Task: estimate the ML-r2SCAN+rVV10 result for a-In₂₇Mg₇.₆Ga₄.₂Zn₃.₄O₅₇.₈ (remark: a learned potential made the glass).
Answer: ΔE_form -1.95 eV atom⁻¹